# Predictions of a model fitted to DFT for possibly hypothetical materials (not first-principles results)

1. WSe$_{2}$(0001) covered by NbAs(103): ML-r2SCAN+rVV10 with HSE06 band edges (remark: this method failed a lab check) electron Schottky barrier 0.91 eV
2. K15LiSi16O48 (Cm): ML-DFT-HSE06 estimated VBM–CBM gap 5.14 eV
3. TlSc$_{3}$S (Pnma), (301) surface plane: ML-DFT-r2SCAN work function Φ 3.32 eV
4. Mn$_{2}$Y$_{3}$Sb$_{3}$O$_{14}$ (R$\bar{3}$m), (0001) surface plane, from the bulk band edges: ML-DFT-HSE06 ionization potential (IP) 5.59 eV
5. film of BaAl$_{2}$O$_{4}$(0001) on Na$_{2}$HgO$_{2}$(001): ML-r2SCAN+rVV10 with HSE06 band edges VBO (BaAl$_{2}$O$_{4}$ relative to Na$_{2}$HgO$_{2}$) -0.50 eV
6. SnZr$_{3}$ (I$\bar{4}$), (211) surface plane: ML-DFT-r2SCAN work function Φ 3.73 eV
7. Na$_{2}$P (I4/mmm): ML-r2SCAN+rVV10 estimated VBM–CBM gap 0.11 eV
8. InCo$_{3}$Ti$_{2}$ (P$\bar{3}$m1), (0001) surface plane: ML-RPBE CH$_{3}$ adsorption energy (RPBE) 0.46 eV
9. CaCu8As4 (I4/m), (121) surface: ML-DFT-r2SCAN work function Φ 4.63 eV
10. a-Zr$_{0.67}$Si$_{0.25}$Hf$_{0.08}$O$_{2}$: ML-DFT-r2SCAN (remark: a learned potential made the glass) static relative permittivity ε$_{r}$ 16.9
11. Na3K3BaBr8 (P21/m): ML-r2SCAN+rVV10 CBM effective mass 0.42 m0
12. VNi4Cu3 (R3): ML-DFT-r2SCAN unscreened plasma frequency 2.66 eV
13. Ga$_{3}$ZnON$_{3}$ (P1), Co$_\text{Zn}$: ML-DFT-HSE06 (remark: further charges may be stable) donor level (1+/0) above E$_{v}$ 0.69 eV
14. AlGaK$_{2}$Te$_{4}$ (I$\bar{4}$2m): ML-r2SCAN+rVV10 CBM effective mass 0.33 m0
15. Zr$_{5}$Na$_{4}$K$_{6}$Cl$_{15}$F$_{15}$ (P$\bar{3}$): ML-DFT-r2SCAN formation energy from the elements -3.00 eV atom⁻¹
16. MgCaSi (Pnma), Li$_\text{Mg}$: ML-r2SCAN with HSE06 band edges (remark: further charges may be stable) acceptor level (0/1-) above E$_{v}$ 0.00 eV